Machine-learning estimates, not calculations

surrogate r2SCAN+rVV10 run on Ti3InN(100) [Pm-3m] on top of Mo2B(211) [I4/mcm] finished: W_sep = 4.14 J/m2
surrogate r2SCAN+rVV10 run on Cmm2 V2MoO8(010) on F-43m AlP(110) finished: W_sep = 1.76 J/m2
surrogate r2SCAN+rVV10 run on Os(0001) bonded to Sr2TiO4(001) (K2NiF4 structure) (remark: this method failed a lab check: a work of adhesion's change between two substrates) finished: W_sep = 0.84 J/m2
surrogate r2SCAN+rVV10 run on V(110) bonded to Mo-terminated SrMoO3(001) (cubic perovskite structure) (remark: this method has passed no lab check, and failed one on pairs that react) finished: W_sep = 3.87 J/m2
surrogate r2SCAN+rVV10 run on Pn-3m Cu2O(111) on Fm-3m KCl(100) finished: W_sep = 0.56 J/m2
surrogate r2SCAN+rVV10 run on Cu2O(110) [Pn-3m] on top of NbRuSb(100) [F-43m] finished: W_sep = 2.23 J/m2
surrogate r2SCAN+rVV10 run on Mo5Si3(101) [I4/mcm] on top of Pt(111) [Fm-3m] finished: W_sep = 4.92 J/m2
surrogate r2SCAN+rVV10 run on P3221 SiO2(10-11) on I-42d CuGaTe2(110) finished: W_sep = 1.11 J/m2
surrogate r2SCAN+rVV10 run on BaAg5(10-10) [P6/mmm] on top of NbTe2(10-1) [C2/m] finished: W_sep = 1.05 J/m2
surrogate r2SCAN+rVV10 run on Pb(111) bonded to WSi2(110) (molybdenum disilicide structure) (remark: this method has passed no lab check, and failed one on pairs that react) finished: W_sep = 1.53 J/m2
surrogate r2SCAN+rVV10 run on RuGa2(001) [Fddd] on top of InSe(0001) [P63/mmc] finished: W_sep = 0.68 J/m2
surrogate r2SCAN+rVV10 run on GdNbO4(110) [C2/c] on top of RbCl(100) [Fm-3m] finished: W_sep = 0.67 J/m2
surrogate r2SCAN+rVV10 run on HfTe2(0001) [P-3m1] on top of Nb3Si2(100) [P4/mbm] finished: W_sep = 1.54 J/m2
surrogate r2SCAN+rVV10 run on TaC(100) [Fm-3m] on top of TbTe(100) [Fm-3m] finished: W_sep = 1.19 J/m2
surrogate r2SCAN+rVV10 run on SiO2(001) [P41212] on top of Sb2Te2Se(0001) [R-3m] finished: W_sep = 0.63 J/m2
surrogate r2SCAN+rVV10 run on Fd-3m YRh2(110) on R-3m B6P(10-11) (remark: this method failed a lab check: work of separation) finished: W_sep = 4.45 J/m2
surrogate r2SCAN+rVV10 run on PdSb2(100) [Pa-3] on top of Fe3Si(100) [Fm-3m] finished: W_sep = 2.65 J/m2
surrogate r2SCAN+rVV10 run on Rh(111) bonded to V2C(110) (ζ-Fe2N structure) (remark: this method has passed no lab check, and failed one on pairs that react) finished: W_sep = 5.27 J/m2
surrogate r2SCAN+rVV10 run on GeSe(001) [Pnma] on top of CaTiO3(001) [Pnma] finished: W_sep = 0.45 J/m2
surrogate r2SCAN+rVV10 run on VRh3(100) [Pm-3m] on top of ZrS(001) [P4/nmm] finished: W_sep = 2.51 J/m2
surrogate r2SCAN+rVV10 run on VNi3(112) [I4/mmm] on top of Ta3B2(110) [P4/mbm] finished: W_sep = 5.16 J/m2
surrogate r2SCAN+rVV10 run on KZnF3(110) [Pm-3m] on top of Li3NbO4(110) [I-43m] finished: W_sep = 0.68 J/m2
surrogate r2SCAN+rVV10 run on NdGaO3(001) [Pnma] on top of NaHF2(11-20) [R-3m] finished: W_sep = 1.15 J/m2
surrogate r2SCAN+rVV10 run on PtAl(111) [P213] on top of Na2O(111) [Fm-3m] (remark: this method failed a lab check: work of separation) finished: W_sep = 1.65 J/m2